ML estimates for real and hypothetical materials (not simulated directly)

cubic Na3SbO3 [I-43m], fluorine dopant on an oxygen site
functional: ML-r²SCAN with HSE06 band edges
remark: further charges may be stable
(1−/0) defect level above the top of the valence band: 2.84 eV

orthorhombic ZnAs, carbon dopant on an arsenic site
functional: ML-r²SCAN with HSE06 band edges
remark: further charges may be stable
(1−/0) defect level above the top of the valence band: 0.00 eV

monoclinic Sr6SeS5 [C2/m], lithium dopant on a strontium site
functional: ML-r²SCAN+rVV10 with HSE06 band edges
remark: further charges may be stable
(1−/0) defect level above the top of the valence band: 0.62 eV

rhombohedral RbSi2P3O12 [R-3], boron dopant on a silicon site
functional: ML-DFT-HSE06
remark: further charges may be stable
(1−/0) defect level above the top of the valence band: 1.28 eV

monoclinic AlRbGe2O6 [C2/c], titanium dopant on an aluminum site
functional: ML-r²SCAN with HSE06 band edges
remark: further charges may be stable
(1−/0) defect level above the top of the valence band: 5.36 eV

monoclinic GaZnAgTe3 [Cm], nitrogen dopant on a tellurium site
functional: ML-DFT-HSE06
remark: further charges may be stable
(1−/0) defect level above the top of the valence band: 0.04 eV

monoclinic PtN2S2 [C2/m], interstitial hydrogen atom
functional: ML-r²SCAN+rVV10 with HSE06 band edges
remark: further charges may be stable
(1−/0) defect level above the top of the valence band: 2.09 eV

cubic RuGe [P213], gallium dopant on a germanium site
functional: ML-r²SCAN with HSE06 band edges
remark: further charges may be stable
(1−/0) defect level above the top of the valence band: 0.00 eV

ZnGa2Te4 [I-4], Li on Zn's site
functional: ML-r²SCAN+rVV10 with HSE06 band edges
remark: further charges may be stable
(1−/0) defect level above the top of the valence band: 0.04 eV

monoclinic Al2Ca3As4 [C2/c], lithium dopant on a calcium site
functional: ML-DFT-HSE06
remark: further charges may be stable
(1−/0) defect level above the top of the valence band: 0.00 eV

tetragonal Ga2MnSe4 [I-42m], vacant gallium site
functional: ML-DFT-HSE06
remark: further charges may be stable
(1−/0) defect level above the top of the valence band: 0.57 eV

tetragonal Al3AgSb2Te2 [P-4m2], vacant tellurium site
functional: ML-r²SCAN+rVV10 with HSE06 band edges
remark: further charges may be stable
(1−/0) defect level above the top of the valence band: 0.76 eV